# Predictions of a model fitted to DFT for possibly hypothetical materials (not calculations)

compound  space group  system  method  remark  result
Sc2Ti3Ir  R-3m, No. 166  -  ML-r²SCAN  -  absorption of a small sphere in water (700 to 1350 nm) 4.65 μm²/μm³
RbBiHgCl6  Pm, No. 6  -  ML-r2SCAN+rVV10 shifted to the HSE06 gap  -  refractive index at 589 nm 1.95
Cu3Au(111)/Mo-terminated A15-type Mo3Si(001)  -  -  ML-r2SCAN+rVV10  this method failed a lab check  contact angle 12 degrees
CsSi27Sb3  Cmmm  -  ML-r²SCAN  -  hole Frohlich coupling 0.144
SrMgInAl2  Imm2  -  ML-r²SCAN  -  mean sound speed 3.49 km/s
AlPSe3  P4mm, No. 99  -  ML-r2SCAN+rVV10 shifted to the HSE06 gap  -  refractive index at 589 nm 2.96
Fe4NiB2P  I4/mcm, No. 140  -  ML-r²SCAN  -  rms Fermi velocity 2.56 ×10⁵ m/s
Ca2La2Mg3Zn3Ir4  P4/mmm, No. 123  -  ML-r²SCAN  -  interband ε2 (3 eV) 12.5
MnAl8Cr4Si3B4  P-42m, No. 111  -  ML-r²SCAN  -  highest plasma frequency 2.09 eV
Ta4SiBN2  P-6m2  -  ML-r²SCAN  -  permittivity at 633 nm (ε2) 23.1
Fe2Ti3  P-3m1, No. 164  -  ML-r²SCAN  -  size of the spin polarisation at Fermi level 2.7 %
MgI2(0001) [P-3m1] on top of Tl2BeF4(100) [Pnma]  -  -  ML-r2SCAN+rVV10 with HSE06 band edges  -  conduction offset (film less substrate) -0.77 eV
Th6TiMnNbFeAu9  P3m1, No. 156  -  ML-r²SCAN  -  density 13.7 g/cm³
Hf5Sn3  P4/mmm  -  ML-r²SCAN  -  unscreened plasma energy of free electrons 3.33 eV
K2TlF3  C2/m  -  ML-r2SCAN + spin-orbit coupling  -  valence spin splitting 0.00 meV
CdSiSbAs  I212121  at 300 K  ML-r2SCAN+rVV10  -  median lifetime (heat carriers) 73 ps
Ba2Mo4GaBi3  P-4m2, No. 115  -  ML-r2SCAN+rVV10  -  resistivity times mean free path along best axis 22.6 ×10⁻¹⁶ Ω m²
Li3La3Si11As8  I-43d, No. 220  -  ML-r2SCAN + spin-orbit coupling  -  r2SCAN gap with the coupling 0.81 eV
SrCd2O3(0001) surface  P-3m1, No. 164  -  ML-r²SCAN  -  tensile surface stress averaged over directions 0.17 N/m
ZrTaNb  I4mm, No. 107  -  ML-r²SCAN  -  universal anisotropy index 0.30
Ce20Ti26N4  C2, No. 5  -  ML-r2SCAN+rVV10  -  elastic constant (C33) 121 GPa
Cs3Y(PO4)2  P2_1, No. 4  H at the O position, growth conditions giving the lowest defect formation energy  ML-r2SCAN with HSE06 band edges  further charges may be stable  formation energy with Fermi level at valence band top (charge 0) 2.64 eV
KInS2(0001) surface  R-3m, No. 166  -  ML-r2SCAN+rVV10  -  tensile surface stress averaged over directions -0.10 N/m
LuMg3SbTe9  I-42m, No. 121  -  ML-r2SCAN+rVV10  -  Poisson ratio 0.320